These calculated values have been blurred a little, so none is exact.

The approximate r2SCAN+rVV10 with HSE06 band edges number for the electron barrier of hexagonal C(0001) on Ar(111) (remark: this method failed a lab check: a barrier's change between two metals on one substrate) is 4.12 eV.
In the case of 1L-MoSi₂N₄/1L-PtTe₂, the electron barrier from the lower sheet into the upper from approximate r2SCAN+rVV10 with HSE06 band edges is about 0.22 eV.
Within the approximate r2SCAN with HSE06 band edges approximation, the electron barrier for an Yb/In₂AsP(001) stack (remark: this method failed a lab check: a barrier's change between two contacts on one III–V crystal; this method failed a lab check: a barrier's change between two nitrides or other such compounds on Si or Ge) takes the value about -0.6 eV.
Next is the Ge impurity in Au at T = 650 K, where approximate r2SCAN meta-GGA puts the free energy of segregation to grain boundaries at -0.77 eV.
If approximate dielectric-dependent hybrid + spin-orbit coupling is used for the La₀.₅Bi₀.₅Al₀.₂₅Sc₀.₇₅O₃–BiAl₀.₂₅Sc₀.₇₅O₃ heterointerface (substrate: Sr₀.₅Pb₀.₅TiO₃(001)), the resulting hole barrier from the first layer into the second is about -0.18 eV.
[approximate r2SCAN (VASP, unrelaxed)] The shift of the electron barrier for Si₀.₅Ge₀.₅ contacted by amorphous Ti₀.₅₀(Si,Ge)0.50 (sample 2) with As in place of Ge at site 3 of plane 4 (neighboring atoms: 1 Ge, 3 Si) is -0.33 eV.
For a nearest-neighbor Li_Zn–Hᵢ pair in InGaZnO₄ (IGZO) (P2/m, No. 10, ordered alloy structure), approximate HSE06 hybrid DFT gives the binding energy (positive if they attract) (between neutral defects) as about 3.57 eV.
